Task: estimate the ML-RPBE result for Al₂IrO₆(1 1 0) surface (space group P4₂/mnm).
Answer: energy of hydrogen adsorption with the revised Perdew–Burke–Ernzerhof (RPBE) functional -2.1 eV